Approximate values from a learned model for real and hypothetical materials (not first-principles results):

With ML-r2SCAN, we obtain for the (10-12) surface of PrPdSb (P63/mmc) a work function of 3.38 eV.

With ML-r2SCAN, we obtain for rhombohedral Ga$_2$Ni$_3$Sb(10-11) surface (R-3m) a work function of 4.51 eV.

Calculations on the (100) surface plane of Mg2RhNiIn2 (P42/nnm) with ML-LDA yield a work function of 4.14 eV.

Calculations on cubic Na$_2$Ba$_6$Pd(110) surface (Fm-3m) with ML-r2SCAN yield a work function of 2.39 eV.

Calculations on the (20-1) surface of CoNi3Rh2 (C2/m) with ML-r2SCAN yield a work function of 4.79 eV.

Calculations on the (100) surface of Sc4P3S (Pm-3m) with ML-r2SCAN yield a work function of 3.67 eV.

With ML-r2SCAN, we obtain for orthorhombic Co$_2$W$_2$Ge$_3$(010) surface (Cmcm) a work function of 4.64 eV.

With ML-LDA, we obtain for trigonal Cu$_6$Ni$_{21}$PtW$_3$(01-12) surface (P-3m1) a work function of 5.27 eV.

Calculations on tetragonal Ti$_8$NiRh$_3$(105) surface (P4/mmm) with ML-r2SCAN yield a work function of 4.26 eV.

With ML-PBEsol, we obtain for the (321) surface of Sc4MoSi3 (I4/mcm) a work function of 3.58 eV.

With ML-r²SCAN+rVV10, we obtain for orthorhombic PaMnCr$_2$(170) surface (Cmcm) a work function of 3.66 eV.

Calculations on hexagonal PaCo$_2$Al(10-13) surface (P6$_3$/mmc) with ML-r2SCAN yield a work function of 3.67 eV.

With ML-r²SCAN+rVV10, we obtain for trigonal CsBi$_2$S$_3$(0001) surface (P-3m1) a work function of 1.79 eV.

Calculations on rhombohedral Sc$_4$Au$_3$Al(10-14) surface (R-3m) with ML-r2SCAN yield a work function of 3.46 eV.

Calculations on tetragonal Na$_6$GaGe$_4$(123) surface (I-4) with ML-r²SCAN+rVV10 yield a work function of 2.84 eV.

With ML-r²SCAN+rVV10, we obtain for orthorhombic LuRhBi(001) surface (Pnma) a work function of 3.80 eV.